Machine-learning estimates, not calculations

Crystal	Functional	Remark	Work of interfacial separation [J m-2]
K2S (110) covered by MgF2 (110)	ML-estimated r²SCAN+rVV10	-	0.52
MgF2 (110) covered by TaB (001)	ML-estimated r²SCAN+rVV10	this method failed a lab check: work of separation	0.86